ML estimates for possibly hypothetical materials (not simulated directly)

According to ML-r2SCAN, a largely disordered Au₃Cr gate electrode on amorphous alumina (remark: a learned potential made the glass; this method failed a lab check) has an effective workfunction Φ_eff of 4.8 eV.

At the ML-r2SCAN level, a GaPt gate electrode on amorphous alumina (remark: a learned potential made the glass; this method failed a lab check) shows an effective workfunction Φ_eff of 4.3 eV.